Approximate values from a learned model for real and hypothetical materials (not first-principles results)

* YbBe13 (Fm-3c), (310) surface: ML-DFT-r2SCAN work function φ 4.01 eV
* amorphous Si-La-O-N (cation ratio Si:La = 84:16, N/(N+O) = 0.88): ML-r2SCAN+rVV10 (remark: a learned potential made the glass) E_form -1.42 eV/atom
* AlMo6V2(31-2) (No. 12): ML-DFT-r2SCAN work function φ 4.67 eV
* SbZr/alumina interface, with 4.5 interfacial O atoms per nm²: ML-DFT-r2SCAN (remark: a learned potential made the glass) unrelaxed interfacial separation energy per unit area 2.60 J m⁻²
* MoThSi2(210) (No. 62): ML-r2SCAN+rVV10 work function φ 3.99 eV
* Nd2GeS (No. 15): ML-DFT-r2SCAN electron-phonon resistivity at 300 K 47 μΩ cm
* amorphous La0.51Ba0.49Ox: ML-r2SCAN with HSE06's shift (remark: a learned potential made the glass; this method failed a lab check) predicted E_g (Tauc) 4.16 eV
* NiCaSrN2(110) (No. 62): ML-r2SCAN+rVV10 surface energy σ 1.00 J m⁻²
* CeSiO3F (No. 190): ML-r2SCAN+U and HSE06 static k value 12.1
* Nb4ZrHf2Mg (No. 166): ML-DFT-r2SCAN ω_p 3.95 eV
* Cd5Au3Rh2 (No. 72): ML-DFT-r2SCAN bulk modulus K 118 GPa
* zirconium silicon selenide/1L titanium trisulfide contact: ML-r2SCAN+rVV10 unrelaxed separation energy per unit area 0.31 J m⁻²